Estimated by a model fitted to DFT

crystal & functional & remark & ideal work of separation [J/m2] \\
\hline
η′-Cu$_{6}$Sn$_{5}$ (100) on a cubic Sc$_{4}$C$_{3}$ (110) substrate & estimated r2SCAN+rVV10 & this method failed a lab check: work of separation & 2.4 \\
hexagonal InN (11-20) on a cubic CsF (100) substrate & estimated r2SCAN+rVV10 & - & 0.8 \\